Machine-learning estimates, not calculations

According to surrogate HSE06 hybrid DFT, the complex formed by a substitutional Mo impurity at the Hf site and a substitutional F impurity at the O site in ferroelectric orthorhombic HfO2 has a pair binding energy (positive = bound) for EF at midgap of -0.13 eV.